Surrogate-model predictions

ZrSi2-type HfGe2(001) grown on hexagonal AuSn(0001) by ML-predicted r2SCAN+rVV10 => work of separation 1.96 J/m²
tetragonal Nb3Si(100) grown on CsCl-type SmRh(110) by ML-predicted r2SCAN+rVV10 => work of separation 3.14 J/m²
body-centered tetragonal In(110) grown on cubic Li3Sb(111) by ML-predicted r2SCAN+rVV10 (remark: this method failed a lab check: work of separation) => work of separation 0.68 J/m²
orthorhombic SrRuO3(010) grown on bcc Li(100) by ML-predicted r2SCAN+rVV10 => work of separation 3.19 J/m²